Approximate values from a learned model for materials that may not exist (not calculations).

We ran ML-HSE on the (10-1) surface plane of Na12Co4O(CO3)8Cl3 in P-1, triclinic (from the bulk band edges) and found that its ionization energy is 5.69 eV. When a-GaGeSbSe (atomic ratio Ga:Ge:Sb:Se = 13:38:14:35) is calculated with an ML model of a learned potential, the density is 4.99 g/cm³. We ran ML-r²SCAN on BaLaAlSiO6 in P1, triclinic and found that its predicted band gap is 4.67 eV. When Fm-3m TaC(100) on I-42d MgGeP2(001), fit 2 is calculated with ML-r2SCAN+rVV10 (remark: this method failed a lab check), the work of separation is 1.36 J/m². When RhAg2 in I4/mmm is calculated with ML-PBEsol + spin-orbit coupling, the phonon-limited resistivity at 300 K is 7.5 μΩ cm. When Mg9CrSn6B3 in C2/m, monoclinic is calculated with ML-r²SCAN, the bulk modulus is 55 GPa. When a-Ba–B–O (35.8 at.% Ba, 11.3 at.% B and 52.8 at.% O) is calculated with ML-r2SCAN+rVV10 (remark: a learned potential made the glass), the formation energy is -2.91 eV/atom. When a-Si–Y–B–O–N (24.3 at.% Si, 13.4 at.% Y, 2.8 at.% B, 32.7 at.% O and 26.8 at.% N) is calculated with ML-r2SCAN+rVV10 (remark: a learned potential made the glass), the formation energy is -2.35 eV/atom. We ran an ML model of a dielectric-dependent hybrid + spin-orbit coupling on an AgNbO3/LaAlO3 heterostructure, coherently strained to (001)-oriented LaScO3 (remark: this method failed a lab check) and found that its hole barrier from the first layer into the second is 0.70 eV. When the (111) surface plane of AgZnGa2 in P4/mmm, tetragonal is calculated with ML-r²SCAN, the surface energy is 0.50 J/m2. When WFeIr2 in I4/mmm is calculated with ML-r2SCAN, quasi-harmonic to first order, the mean linear thermal expansion at 300 K by r2SCAN is 7.0 10⁻⁶/K. When the (010) surface plane of BaDyCuTe3 in Cmcm, orthorhombic (from the bulk band edges) is calculated with ML-r2SCAN+rVV10 (remark: 4f levels left out), the ionization energy is 2.65 eV. When rhombohedral KLaO2(0001) on top of tetragonal HfO2(001) is calculated with ML-r2SCAN+rVV10 with HSE06 band edges, the valence offset (film less substrate) is 5.18 eV. When the YGa/O-terminated diamond(111) interface is calculated with ML-r2SCAN with HSE06 band edges (remark: this method failed a lab check), the electron barrier is 4.14 eV. We ran ML-HSE on MnHSBr in R3m, rhombohedral and found that its predicted band gap is 3.56 eV. We ran ML-HSE on amorphous Al64Se28Y8 oxide (remark: a learned potential made the glass) and found that its predicted gap with tail states is 4.81 eV. We ran ML-r²SCAN on the (21-3) surface of Ca6MnZn2Pb3Au14 in Pm and found that its surface energy is 0.72 J/m2. When a-Ba–Nb–La–O (18.5 at.% Ba, 17 at.% Nb, 1.5 at.% La and 63.1 at.% O) is calculated with ML-r²SCAN (remark: a learned potential made the glass), the static dielectric constant is 14.9. We ran ML-r²SCAN on SrOsO3 in Pm-3m, cubic (remark: without LO-TO splitting) and found that its highest zone-center phonon frequency is 614 cm-1. When SrGeSeO6 in P-31c, trigonal is calculated with ML-r²SCAN, the bulk modulus is 123 GPa. We ran ML-r2SCAN+rVV10 on a tetragonal Co2B(110)/rhombohedral CaCN2(01-12) stack (remark: this method failed a lab check) and found that its work of separation is 1.31 J/m². When the 4H-SiC/amorphous Er2Mg2O5 interface is calculated with ML-r2SCAN with hybrid band edges (remark: a learned potential made the glass; this method failed a lab check; 4f levels left out), the electron barrier is -0.06 eV. When the (113) surface of Sc2MoN4 in Cmcm is calculated with ML-DFT-LDA, the work function is 4.77 eV. When scandium in palladium at 550 K is calculated with ML-r²SCAN, the free energy of segregation to grain boundaries is -0.08 eV. When Ba4Cr2NbS9 in P321, trigonal is calculated with ML-r2SCANh, the static dielectric constant is 14.3. We ran ML-r²SCAN on a neutral indium vacancy (VIn) in La2Y4Ta6In3Ru12 in P3m1, trigonal (In-rich) and found that its formation energy is 2.58 eV. When Cd2Ga2O5 in P21, monoclinic is calculated with ML-r2SCAN+rVV10, the formation energy is -1.72 eV/atom. We ran ML-PBE0 on Ag7ZnCu8F32 in I422, tetragonal and found that its predicted band gap is 0.26 eV. We ran ML-r²SCAN on CuSeO3 in P-1 (remark: without LO-TO splitting) and found that its highest zone-center phonon frequency is 823 cm-1. When a Cu(001)/PdSi(011) stack is calculated with ML-r2SCAN+rVV10 (remark: this method failed a lab check), the work of separation is 2.88 J/m². When tin substituting for lead (SnPb) in PbO2 (lead dioxide) in Fm-3m, cubic is calculated with ML-r2SCAN with HSE06 band edges (remark: further charges may be stable), the transition level above valence band (+1/0) is 0.14 eV. We ran ML-DD-r2SCANH with spin-orbit coupling on Ag8Cd4Si4Te7Se8O in P1, triclinic and found that its predicted band gap is 1.45 eV.